* LaScO3(001) covered by Ba(110): ML-r2SCAN+rVV10 with HSE06 band edges n-SBH 1.33 eV
* Zr(0001) on Ta2O5(110) (B-type pentoxide structure): ML-r2SCAN+rVV10 with HSE06 band edges n-SBH 0.63 eV
* Hf(0001) on TiO2(110) (brookite structure): ML-r2SCAN+rVV10 with HSE06 band edges n-SBH 0.21 eV
* CdF2(110) covered by Cu(111): ML-r2SCAN+rVV10 with HSE06 band edges n-SBH 0.92 eV